Neural-network predictions for real and hypothetical materials.

Hf2Ba5S11 (P-1), (0 0 1) surface, from the bulk band edges by ML-DFT-r2SCAN => valence band maximum below the vacuum level 3.9 eV
Rb2MoO4 (C2/m), (20-1) surface, from the bulk band edges by ML-DFT-HSE06 => valence band maximum below the vacuum level 6.3 eV
Bi2CO4 (P4/ncc), (1 1 0) surface, from the bulk band edges by ML-DFT-r2SCAN => valence band maximum below the vacuum level 5.0 eV
TiBeGeO5 (Pnma), (2 1 0) surface, from the bulk band edges by ML-DFT-r2SCAN => valence band maximum below the vacuum level 7.9 eV
Cs2GeF6 (Fm-3m), (1 1 1) surface, from the bulk band edges by ML-DFT-HSE06 => valence band maximum below the vacuum level 9.5 eV
WLi3O4 (P2/c), (0 1 0) surface, from the bulk band edges by ML-r2SCAN+rVV10 => valence band maximum below the vacuum level 3.5 eV
ordered ZnTe0.875Se0.125 (F-43m), (1 1 0) surface, from the bulk band edges by ML-DFT-HSE06 => valence band maximum below the vacuum level 5.7 eV
CuHfMoS4 (Imma), (112) surface, from the bulk band edges by ML-DFT-HSE06 => valence band maximum below the vacuum level 5.6 eV
Ba7Th(BO3)6 (R-3), (0001) surface, from the bulk band edges by ML-DFT-HSE06 => valence band maximum below the vacuum level 5.3 eV
PbSn3Nb4O12F4 (P-1), (001) surface, from the bulk band edges by ML-r2SCAN+rVV10 => valence band maximum below the vacuum level 6.3 eV
Al5Si4C4N5 (Cmc21), (0 2 1) surface, from the bulk band edges by ML-r2SCAN+rVV10 => valence band maximum below the vacuum level 5.6 eV
Ca2ZrSnN4 (P2/m), (31-1) surface, from the bulk band edges by ML-DFT-HSE06 => valence band maximum below the vacuum level 4.2 eV
ZnSO4 (P2/c), (11-1) surface, from the bulk band edges by ML-DFT-r2SCAN => valence band maximum below the vacuum level 8.5 eV
Sn4Hf4S3O9 (P21), (1 0 0) surface, from the bulk band edges by ML-DFT-HSE06 => valence band maximum below the vacuum level 5.2 eV
SnGaZnAs3 (P2221), (0 1 2) surface, from the bulk band edges by ML-r2SCAN+rVV10 => valence band maximum below the vacuum level 5.0 eV
chalcopyrite MgGeP2, (0 0 1) surface, from the bulk band edges by ML-DFT-HSE06 => valence band maximum below the vacuum level 5.9 eV
UP4S12 (I41/a), (1 0 0) surface, from the bulk band edges by ML-DFT-HSE06 => valence band maximum below the vacuum level 7.1 eV
Lu2TlF7 (Cmmm), (1 0 0) surface, from the bulk band edges by ML-DFT-HSE06 => valence band maximum below the vacuum level 8.3 eV
SrTe (Pm-3m), (1 0 0) surface, from the bulk band edges by ML-DFT-HSE06 => valence band maximum below the vacuum level 5.9 eV
C6H7ClN2O3 (P21/c), (0 1 1) surface, from the bulk band edges by ML-DFT-HSE06 => valence band maximum below the vacuum level 6.6 eV
cubic perovskite MnKCl3, (3 1 0) surface, from the bulk band edges by ML-DFT-HSE06 => valence band maximum below the vacuum level 7.7 eV
FeAsO4 (Pnma), (0 1 0) surface, from the bulk band edges by ML-DFT-HSE06 => valence band maximum below the vacuum level 9.3 eV
Zr3N4 (C2/m), (201) surface, from the bulk band edges by ML-DFT-r2SCAN => valence band maximum below the vacuum level 5.3 eV
changchengite (IrBiS), (2 1 0) surface, from the bulk band edges by ML-DFT-r2SCAN => valence band maximum below the vacuum level 4.9 eV